formula; space group; system; method; remark; result
BaSbSe₂F (001) surface; P2₁; -; ML-r2SCAN+rVV10; -; surface energy 0.3 J/m2
LaCo6Sn4; P-6m2; (21-30) surface; ML-DFT-r2SCAN; -; surface energy 1.1 J/m2
In₀.₇₅Ga₀.₂₅As–GaSb heterointerface, (001) orientation, at the in-plane lattice constant of InAs₀.₆₈₇₅Sb₀.₃₁₂₅; -; -; ML-HSE06 + spin-orbit coupling; this method failed a lab check; electron barrier from the first layer into the second 0.8 eV
largely disordered Al₃Hf electrode on amorphous ZrO₂, with 2 O/nm² at the interface; -; -; ML-DFT-r2SCAN; a learned potential made the glass; unrelaxed work of separation 3.1 J/m²
ReGa₇Rb₉H₃₀; P6₃; -; ML-DFT-r2SCAN; without LO-TO splitting; highest zone-center phonon frequency 1939 cm-1
Hf₆Y₂LaCs₃O₁₈; C2/m; -; ML-r2SCAN0; without LO-TO splitting; highest zone-center phonon frequency 796 cm-1
UAg₂K₂S₄ (311̄) surface; C2/m; -; ML-DFT-r2SCAN; -; ionization energy 4.0 eV
BaTe₁₅O₃₁; P1; -; ML-DFT-r2SCAN; -; static dielectric constant 28
Cd₂BiO₃F; Pnma; -; ML-r2SCAN+U; -; mean electron effective mass 0.9 m_e
In₀.₇₅Al₀.₂₅As–AlAs₀.₅Sb₀.₅ heterointerface, (001) orientation, at the in-plane lattice constant of GaSb; -; -; ML-HSE06 + spin-orbit coupling; this method failed a lab check; electron barrier from the first layer into the second 0.7 eV
AgPtRhO4; P2/m; at 300 K; ML-DFT-r2SCAN; -; isotopically pure lattice thermal conductivity 36 W/(m K)
Ta12Al3Sn18Ru28; C2; -; ML-DFT-r2SCAN; -; shear modulus 94 GPa
BiIrPd₂; Amm2; -; ML-DFT-r2SCAN; -; plasma frequency 3.3 eV
Ag2As3; C2/m; (001) surface; ML-r2SCAN+rVV10; -; surface energy 0.6 J/m2
β-AlGaO3/β-Al0.75Ga1.25O3 on β-Al0.5In0.25Ga1.25O3(001); -; -; an ML model of a dielectric-dependent hybrid + spin-orbit coupling; this method failed a lab check; electron barrier from the first layer into the second -0.3 eV
In₃Au₄AgSc₂; P4̄m2; -; ML-DFT-r2SCAN; -; estimated band gap 0.0 eV
TaLiN₂ (101̄4) surface; R3̄m; -; ML-r2SCAN+rVV10; -; ionization energy 4.9 eV
Sn₃Pb₅Cd₂; P4/mmm; -; ML-DFT-r2SCAN; -; estimated band gap 0.0 eV
Bi₂Al₄O₉(100)/Zn₂SnO₄(100) [spinel (110)] stack; -; -; ML-r2SCAN+rVV10; this method failed a lab check; work of separation 1.3 J/m²
ScBaN₂ (001) surface; P4/nmm; -; ML-r2SCAN+rVV10; -; work function 2.1 eV
Zn₂CdMgSe₄; I4̄2m; Al replacing Mg (Al_Mg); ML-r2SCAN+rVV10 with HSE06 band edges; further charges may be stable; transition level above valence band (+1/0) 2.4 eV
Ge₂PdLa; P2₁/m; neutral La vacancy (V_La), La-rich growth conditions; ML-DFT-r2SCAN; -; formation energy 4.6 eV
CaSe₃; P4̄2₁m; F replacing Se (F_Se), growth conditions most conducive to defect formation; ML-r2SCAN+rVV10 with HSE06 band edges; further charges may be stable; formation energy with Fermi level in mid gap 1.4 eV
Hf₂Al₂Ca₃SiO₁₂; I4̄2d; temperature: 300; ML-DFT-r2SCAN; -; mean lattice thermal conductivity with one isotope of each element at 300 K by the Boltzmann equation in r2SCAN 4 W/(m K)
LaTaO₄(001)/BaHI(001) stack; -; -; ML-r2SCAN+rVV10; this method failed a lab check; work of separation 0.4 J/m²
amorphous As75Sc25 oxynitride with 32% N; -; -; ML-DFT-r2SCAN; a learned potential made the glass; formation energy -1.7 eV/atom
ScNaSe₂; Pna2₁; F replacing Se (F_Se), growth conditions most conducive to defect formation; ML-r2SCAN+rVV10 with HSE06 band edges; further charges may be stable; formation energy with Fermi level in mid gap 0.8 eV
ScPt₃/AlN(0001) interface; -; -; ML-DFT-r2SCAN; -; interface energy 1.8 J/m²
SnSrF; P4/nmm; (001) surface; ML-DFT-r2SCAN; -; work function 3.4 eV
amorphous indium-antimony-selenium (5 at.% In, 23 at.% Sb and 72 at.% Se); -; -; ML-r2SCAN with HSE06's shift; "a learned potential made the glass; this method failed a lab check"; estimated Tauc gap 1.2 eV
Zn₀.₂₅Cd₀.₇₅Se–MgSe₀.₇₅Te₀.₂₅ heterointerface, (110) orientation, at the in-plane lattice constant of MgSe; -; -; ML-HSE06 + spin-orbit coupling; this method failed a lab check; electron barrier from the first layer into the second 1.2 eV
Cu6InGe; P-6m2; -; ML-r2SCAN+rVV10; -; estimated band gap 0.0 eV